Estimated by a model fitted to DFT

1. GeO2 [P3121], C migration by the interstitial mechanism, α-quartz, charge +2: ML-HSE06 kinetic barrier to long-range diffusion 1.26 eV
2. ZnSe [F-43m], F_Se-V_Se pair with charge -1, zinc-blende: ML-predicted HSE06 rate-limiting migration barrier 2.3 eV
3. rhombohedral LiTaO3, interstitial Ru atoms in the +2 charge state: estimated HSE06 migration barrier 2.26 eV
4. YF3 [Pnma], Nb(i) carrying total charge +5, orthorhombic: estimated r2SCAN diffusion barrier 2.47 eV
5. zinc-blende GaP, diffusing S interstitials in charge state 0: ML-r2SCAN long-range migration barrier 1.01 eV
6. ZnTe, Co(i) with charge 0, zinc-blende: ML-estimated HSE06 migration barrier 0.35 eV
7. ZrO2 [P21/c], vacancy-mediated C_Zr (V_Zr partner) carrying total charge -4, monoclinic: surrogate r2SCAN migration barrier 3.55 eV
8. zinc-blende GaAs, S in interstitial configuration with charge -2: ML-predicted r2SCAN hopping barrier for long-range diffusion 1.1 eV
9. Y3Al5O12, Ru(i) with charge +4, garnet: ML-r2SCAN migration barrier 1.48 eV
10. bixbyite Sc2O3, Ta atom at an interstitial site, q = +2: ML-estimated r2SCAN hopping barrier for long-range diffusion 2.27 eV
11. BAs [F-43m], Ti(B) diffusing via V(B) with charge -4, zinc-blende: ML-estimated r2SCAN hopping barrier for long-range diffusion 3.69 eV
12. MgO [Fm-3m], Fe migration by the interstitial mechanism, rock-salt, charge +3: surrogate r2SCAN migration enthalpy 0.8 eV
13. LaAlO3 [R-3c], Br migration by the interstitial mechanism, rhombohedral, charge -1: estimated r2SCAN migration enthalpy 1.22 eV
14. Si, 0 state of Ti on Si moving with a neighbouring V_Si, diamond-cubic: ML-r2SCAN migration enthalpy 1.75 eV
15. SiC, mobile interstitial Ti [+4], 4H: ML-r2SCAN hopping barrier for long-range diffusion 2.54 eV
16. CaF2 [Fm-3m], Co migration by the interstitial mechanism, fluorite-type, charge +3: estimated HSE06 rate-limiting migration barrier 2.46 eV
17. Pt [Fm-3m], Au on the Pt site paired with a Pt vacancy, fcc: ML-estimated r2SCAN migration barrier 1.44 eV
18. SnO, Ta on interstitial sites carrying total charge 0, tetragonal: estimated HSE06 migration enthalpy 1.12 eV
19. InP [F-43m], Cd_i, q = 0, zinc-blende: ML-predicted HSE06 diffusion barrier 0.86 eV
20. TiO2 [P42/mnm], Ru_i in the +1 charge state, rutile: estimated HSE06 kinetic barrier to long-range diffusion 1.41 eV
21. fcc Al, O(i): ML-estimated r2SCAN diffusion barrier 0.85 eV
22. Y2O3 [Ia-3], vacancy-mediated W diffusion, bixbyite, on Y's site, paired with a vacancy of Y, charge 0: ML-predicted HSE06 long-range migration barrier 3.32 eV
23. In2O3 [Ia-3], Ti in interstitial configuration in charge state +2, bixbyite: ML-r2SCAN diffusion barrier 1.51 eV
24. HfO2, In_Hf bound to a nearest-neighbour Hf vacancy with charge -5, polar orthorhombic: ML-predicted r2SCAN rate-limiting migration barrier 2.34 eV
25. ZrSiO4, interstitial N atom carrying total charge +1, zircon-type: estimated r2SCAN rate-limiting migration barrier 1.92 eV
26. La2O3, Cd on interstitial sites [0], hexagonal: estimated HSE06 activation energy for migration 0.67 eV
27. zinc-blende CdTe, substitutional Ge on the Cd sublattice diffusing with a Cd vacancy, q = 0: ML-estimated HSE06 energy barrier for diffusion (excluding formation) 1.68 eV
28. GaSb [F-43m], Sr on the Ga site paired with a Ga vacancy [-4], zinc-blende: ML-estimated r2SCAN migration barrier 2.25 eV
29. SrTiO3, +3 state of the interstitial Lu atom, tetragonal: ML-estimated HSE06 migration energy 2.04 eV
30. Ti [P63/mmc], vacancy-assisted O on Ti sites (with V_Ti), hcp: estimated r2SCAN migration barrier 1.25 eV
31. HfSiO4 [I41/amd], Ta migration by the interstitial mechanism, zircon-type, charge +4: surrogate r2SCAN energy barrier for diffusion (excluding formation) 0.86 eV
32. InGaAs2, Hf in interstitial configuration with charge +2, ordered zinc-blende: ML-HSE06 energy barrier for diffusion (excluding formation) 1.28 eV